Surrogate-model predictions

monoclinic ZrO2, La_Zr-P_Zr complex; ML-predicted HSE06; reaction energy gain for La_Zr(+1) + P_Zr(+2) → La_Zr–P_Zr(+3): 0.6 eV